ML estimates for known or invented materials.

According to ML-r2SCAN+rVV10, Cd1 Hg3 Mg8 S12 (space group C2) has a distance to the next conduction band of 1.1 eV.
At the ML-r2SCAN+rVV10 level, F12 Ge1 Se2 (space group Pnnm) shows a distance to the next conduction band of 0.0 eV.
At the ML-r2SCAN level, As1 B1 O4 (space group I4̄) shows a distance to the next conduction band of 3.3 eV.
At the ML-r2SCAN level, As1 Cs1 O2 (space group Pbcm) shows a distance to the next conduction band of 0.0 eV.
At the ML-r2SCAN+rVV10 level, C₈H₁₂O₅ (space group P1̄) shows a distance to the next conduction band of 0.1 eV.
According to ML-r2SCAN+rVV10, Rb1 S4 Si1 Tm1 (space group P2₁2₁2₁) has a distance to the next conduction band of 0.0 eV.
According to ML-r2SCAN, Ba1 Cd1 Ga4 O8 (space group P3̄1m) has a distance to the next conduction band of 2.9 eV.
At the ML-r2SCAN level, F6 Pb1 Rb1 Rh1 (space group P3̄1c) shows a distance to the next conduction band of 0.0 eV.
At the ML-r2SCAN level, Na4SnIn2S6 (space group C2) shows a distance to the next conduction band of 0.6 eV.
At the ML-r2SCAN+rVV10 level, BaSr2CaBr8 (space group Pmmm) shows a distance to the next conduction band of 0.2 eV.
According to ML-r2SCAN, Cl1 Li3 O1 (space group Pm3̄m) has a distance to the next conduction band of 1.4 eV.
At the ML-r2SCAN+rVV10 level, H4 N3 O5 Ta1 (space group P2₁/c) shows a distance to the next conduction band of 0.0 eV.
At the ML-r2SCAN level, F3 Rb1 Zn1 (space group P6₃/mmc) shows a distance to the next conduction band of 2.0 eV.
At the ML-r2SCAN+rVV10 level, N2S3Cl2 (space group P21) shows a distance to the next conduction band of 0.0 eV.
According to ML-r2SCAN, Al2 Ba2 H13 In1 (space group R3) has a distance to the next conduction band of 0.7 eV.
At the ML-r2SCAN+rVV10 level, C2 Cs1 F1 N8 (space group Pc) shows a distance to the next conduction band of 0.0 eV.